- intermetallic TbZnMg (0001) (space group No. 189): ML-RPBE DFT-RPBE adsorption energy E_ads of C 1.8 eV
- MgIrSi (magnesium iridium silicide) (space group No. 129), (1 0 1) surface plane: ML-RPBE DFT-RPBE adsorption energy E_ads of N -0.1 eV
- SrCoSiH (space group P4/nmm), (001) surface: ML-RPBE DFT-RPBE adsorption energy E_ads of N -0.3 eV
- Si5Ru4 (space group I4/mmm), (110) surface: an ML model of the study of adsorption in HSE06 (starting from r2SCAN's structures) H adsorption energy (HSE06) -0.4 eV
- Ag₄BiP₁₀ (silver bismuth phosphide) (space group No. 160), (011̄8) surface plane: ML-r2SCAN DFT-r2SCAN CO adsorption energy -0.5 eV
- Ru₆Si₂B (112̄1) (space group No. 189): ML-RPBE DFT-RPBE adsorption energy E_ads of S -1.9 eV
- V2RhCa2 (space group Cmce), (001) surface: ML-BEEF-vdW, on RPBE's structures ΔE_ads of N* (DFT, BEEF-vdW) -1.1 eV
- Rh₂NiB₃ (rhodium nickel boride) (space group No. 164), (0001) surface plane: ML-r2SCAN F adsorption energy (r2SCAN) -0.7 eV
- KAgBr3 (space group R-3c), (11-26) surface: an ML model of the study of adsorption in HSE06 (starting from r2SCAN's structures) energy of adsorption of CO from the Heyd–Scuseria–Ernzerhof (HSE06) functional -0.1 eV
- FeAl2Cu (space group P4/mmm), (111) surface: ML-RPBE RPBE adsorption energy of OH -0.5 eV
- Ag₂HgGeSe₃S (112̄0) (space group No. 187): ML-RPBE RPBE adsorption energy of CO -0.2 eV
- Sr₃FeRu₂O₉ (strontium iron ruthenium oxide) (space group No. 194), (101̄0) surface plane: ML-r2SCAN H adsorption energy (r2SCAN) -1.1 eV